Surrogate-model predictions

estimated r²SCAN+rVV10 run on TiGa3(101) [I4/mmm]/W5Si3(100) [I4/mcm] interface finished: work of separation = 2.89 J/m²